Estimates for ideal, clean interfaces

estimated r2SCAN+rVV10 gives a tetragonal AgGaS2(110)/rhombohedral KErS2(0001) stack a work of separation of 0.3 J/m².
estimated r2SCAN+rVV10 predicts that P4/mmm Sr2Nb5O9(001) on P4/mbm Mo3B2(201) has a work of separation of 1.7 J/m².
estimated r2SCAN+rVV10 gives a trigonal Sb2Te(0001)/cubic SnTe(100) stack (remark: this method failed a lab check: work of separation) a work of separation of 0.4 J/m².
estimated r2SCAN+rVV10 predicts that a cubic YPd3(110)/cubic TbHg(100) stack has a work of separation of 3.5 J/m².
estimated r2SCAN+rVV10 gives Fm-3m ScB12(100) on Pnma Cr3C(011) a work of separation of 5.3 J/m².
estimated r2SCAN+rVV10 predicts that P6/mmm TaB2(10-11) on Im-3m Na(110) has a work of separation of 1.2 J/m².
estimated r2SCAN+rVV10 predicts that an orthorhombic Ag2O3(010)/cubic CaO(100) stack has a work of separation of 1.9 J/m².
estimated r2SCAN+rVV10 gives I4/mmm MoSi2(001) on P-3m1 Nd2O3(0001) (remark: this method failed a lab check: work of separation) a work of separation of 1.6 J/m².